Values estimated by a neural network for real and hypothetical materials (not first-principles results)

## Au(110)/1L-ZrS3 contact
ML-r2SCAN+rVV10 with HSE06 band edges results
remark: this method failed a lab check
Schottky barrier height for electrons: 0.11 eV

## LaYNiGe6Au (space group I4mm, No. 107), V(Ge)⁰, Ge-rich
ML-r²SCAN results
energy of formation: 0.39 eV